Surrogate-model predictions for real and hypothetical materials (not calculations):

crystal; space group; functional; result
CoYP; P-6m2, #187; ML-DFT (r2SCAN); interband part of Im ε(ω) at a photon energy of 0.75 eV 30
Co2TaHf2; Immm, #71; ML-DFT (r2SCAN); interband part of Im ε(ω) at a photon energy of 0.5 eV 70
SrFe2O7B2; R32, #155; ML-r2SCAN+U; separation of the two highest valence bands in the VBM spin channel 0.01 eV
FeCo2NiSe6; Imm2, #44; ML-r2SCAN+rVV10; lateral contraction ratio ν 0.29